We used a machine-learned model to estimate what the named method would give for every value below; these are not calculations or measurements. Some random noise has been added.

Method: estimated DFT-r2SCAN; property: relaxed separation energy per unit area; structure: the Ag(001)/Ti-terminated 211 MAX-type Ti2SC(0001) interface after the addition of 1.2e15 oxygen atoms per square centimetre (remark: not checked against measurements); value: 0.65 J m⁻².
As for Ni(111) on rutile-type RuO2(110) with 2.6 atoms/nm² of sulfur trapped beneath the film (remark: this method has passed no lab check, and failed one on pairs that react), the work of separation after relaxation with estimated r2SCAN+rVV10 comes out at 1.5 J m⁻².
For the Rh(001)/ZrO2(100) (polar orthorhombic hafnia type) interface with fluorine at a coverage of 1/2 ML (remark: this method failed a lab check: a work of adhesion's change between two substrates), the relaxed separation work expected from estimated r2SCAN+rVV10 is 2.2 J m⁻².
Estimated DFT-r2SCAN work of separation (relaxed, with the impurity staying on whichever surface gives the lower energy) for the Au(001)/C-terminated tungsten carbide-type WC(0001) stack with oxygen at an areal density of 4.6 nm^-2 between the layers (remark: not checked against measurements): 1.5 J m⁻².
Q: What is the estimated DFT-r2SCAN interfacial work of separation for Sb(0001)/ζ-Fe2N-type W2C(111) with 3.4 titanium atoms per square nanometre between film and substrate (remark: not checked against measurements)? A: 1.9 J m⁻².
The estimated DFT-r2SCAN result for the work of adhesion (energy per area to part the interface into relaxed surfaces, leaving the impurity where the energy is lower) of the interface between Cr(110) and HfO2(101) (tetragonal zirconia type) containing boron at a coverage of 1/2 ML (remark: not checked against measurements) is 0.9 J m⁻².
In the estimated DFT-r2SCAN description of an overlayer of Cu(111) on X1 oxyorthosilicate-type La2SiO5(100) with 0.44 ML of carbon at the buried interface (remark: not checked against measurements), the relaxed separation energy per unit area is 0.3 J m⁻².
Using estimated r2SCAN+rVV10, we find that the interfacial work of separation for Ba(110) deposited over chlorine at 1.9 atoms per nm² on rock salt-type TiC(110) (remark: this method has passed no lab check, and failed one on pairs that react) is about 2.17 J m⁻².
